Machine-learning estimates, not calculations

Sb2Te(0001) on BiNbO4(010) by ML-predicted r2SCAN+rVV10 (remark: this method failed a lab check: work of separation) => W_sep 0.24 J m⁻²
MoN(10−10)/Sr(001) interface by ML-predicted r2SCAN+rVV10 (remark: this method has passed no lab check, and failed one on pairs that react) => W_sep 1.86 J m⁻²
PtIn2(110) on SiC2N4(110) by ML-predicted r2SCAN+rVV10 (remark: this method failed a lab check: work of separation) => W_sep 0.56 J m⁻²
ThO2(111)/Ni(001) interface by ML-predicted r2SCAN+rVV10 (remark: this method failed a lab check: a work of adhesion's change between two substrates) => W_sep 1.56 J m⁻²
BaO(001)/Pd(001) interface by ML-predicted r2SCAN+rVV10 (remark: this method failed a lab check: a work of adhesion's change between two substrates) => W_sep 1.23 J m⁻²
Pm-3m LuPd(100) on Pm-3m NiAl(110) by ML-predicted r2SCAN+rVV10 => W_sep 3.06 J m⁻²
ZrPtGe(100) on cubic ZnS(110) by ML-predicted r2SCAN+rVV10 (remark: this method failed a lab check: work of separation) => W_sep 2.03 J m⁻²
YB2(11-20) on AlB2-type YSi2(10-10) by ML-predicted r2SCAN+rVV10 => W_sep 2.55 J m⁻²
Si2CN4(100) on RuAl2(111) by ML-predicted r2SCAN+rVV10 => W_sep 1.89 J m⁻²
PtGeSe(010) on ZnGa2O4(100) by ML-predicted r2SCAN+rVV10 => W_sep 1.34 J m⁻²
Pm-3m YAg(110) on I41/amd TiO2(112) by ML-predicted r2SCAN+rVV10 (remark: this method failed a lab check: work of separation) => W_sep 1.95 J m⁻²
CuAu3(110) on V3B2(100) by ML-predicted r2SCAN+rVV10 => W_sep 3.98 J m⁻²
TiAl3(112) on NaAlF4(010) by ML-predicted r2SCAN+rVV10 (remark: this method failed a lab check: work of separation) => W_sep 0.25 J m⁻²
HfTe2(0001) on In(101) by ML-predicted r2SCAN+rVV10 => W_sep 0.46 J m⁻²
TaN(10-10) (P-6m2) on NdOCl(001) by ML-predicted r2SCAN+rVV10 (remark: this method failed a lab check: work of separation) => W_sep 0.44 J m⁻²
Pt(100) on NiPS3(001) by ML-predicted r2SCAN+rVV10 (remark: this method failed a lab check: work of separation) => W_sep 1.21 J m⁻²
YRh2(110) on CuTe(001) by ML-predicted r2SCAN+rVV10 => W_sep 1.64 J m⁻²
I4/mcm Zr2Si(101) on P6/mmm LaZn5(10-10) by ML-predicted r2SCAN+rVV10 => W_sep 2.93 J m⁻²
Sr2Si(100) on GaS(0001) by ML-predicted r2SCAN+rVV10 => W_sep 0.7 J m⁻²
AuZn(110) on Zr2Si(101) by ML-predicted r2SCAN+rVV10 => W_sep 3.13 J m⁻²
Pt2Si(100) on Ca(100) by ML-predicted r2SCAN+rVV10 => W_sep 2.97 J m⁻²
BeO(10−10)/Tl(0001) interface by ML-predicted r2SCAN+rVV10 (remark: this method failed a lab check: a work of adhesion's change between two substrates) => W_sep 0.45 J m⁻²
cubic ZnS(110) on CoF2(100) by ML-predicted r2SCAN+rVV10 => W_sep 0.29 J m⁻²
BaWO4(101)/Pd(001) interface by ML-predicted r2SCAN+rVV10 (remark: this method failed a lab check: a work of adhesion's change between two substrates) => W_sep 0.72 J m⁻²